Estimates, from a fitted model

Columns: ML-estimated bulk modulus B [gigapascals]; ML-estimated melting point T_m [kelvin]; ML-estimated tensile modulus [GPa]
orthorhombic Ba2 Cu3 O7 Ti1 [Pmmm] | 110 1597 150
Br5 Cd2 Cs1 | 15 765 20
Ag1 Mn2 O4 | 150 1500 90
hexagonal Ti$_{0.6}$Er$_{0.4}$ [P6/mmm] | 73 1553 90
WGeSe4 | 38 1168 57
Ta0.33Cr0.67B | 280 2522 515
Ti$_2$InC$_{0.98}$N$_{0.02}$ | 150 2112 230
Mn$_{0.03}$Ni$_{0.97}$ | 190 1695 220